Estimates, from a fitted model

For each compound: ML-estimated band gap energy [electron-volts]; ML-estimated Debye temperature [K]; ML-estimated average atomic volume [Å³ per atom]; ML-estimated coefficient of thermal conductivity [W/mK]; ML-estimated coefficient of linear thermal expansion [ppm/°C]
Fe1.9176V0.4794Mn0.588O4, 1.36 485 10.99 4.03 8.9
Pr2MgRu0.04Ir0.96O6, 0.72 408 12.20 3.59 9.0
Ag0.5Tl0.5Al3S5, 3.02 271 22.7 1.18 10.3
Na2Zn2Te3, 2.15 173 28.3 0.91 25.0
N2NdOSb, 2.21 359 15.11 3.76 9.1
Cu2ClN, 1.98 217 16.09 2.27 18.4
NaMg0.84Ba0.16PO4, 7.48 579 11.38 2.44 14.7
P2Hf2O7 (Fd-3m), 4.95 410 13.05 4.65 7.0
LaBeCsCdS4, 3.45 239 25.4 0.98 15.6
VIrGe (F-43m), 0.92 334 16.14 13.7 7.3
MnRu2O6, 0.39 555 10.22 11.5 6.5
EuMgO3, 2.69 481 11.64 6.4 9.9
Mn0.9Hg0.1Se, 2.19 200 23.0 1.76 9.0
Cs0.5ErTl0.5ZnSe3, 2.09 179 27.9 0.74 17.0
BiI0.61Br0.39, 0.15 105 36.8 0.57 26.9
Fe0.3Zn0.7O, 2.58 439 11.14 5.2 9.1